ML estimates for possibly hypothetical materials (not calculations)

Task: estimate the ML-r²SCAN+rVV10 result for amorphous Ga75Hf16Sn9 oxide (remark: a learned potential made the glass).
Answer: modulus of elasticity in tension 126 GPa